# Machine-learning estimates for materials that may not exist (not calculations)

| Crystal | Symmetry | Method | Bulk modulus B [GPa] |
|---|---|---|---|
| CeTiO4 | C2/c | ML-r²SCAN | 161 |
| Ba2MgTe3 | Pnma | ML-r²SCAN | 30 |
| La2Au4SnAg | R3 | ML-r²SCAN | 82 |
| RhVSe4 | Cm | ML-r²SCAN+rVV10 | 45 |
| Y2Pd6Sb3 | P-62m | ML-r²SCAN | 113 |
| C2H5LiN3O3PS2 | P-1 | ML-r²SCAN+rVV10 | 19 |
| Ho2Al3Pb3 | P-3 | ML-r²SCAN | 60 |
| Rb3CaBr5 | I4/mcm | ML-r²SCAN+rVV10 | 16 |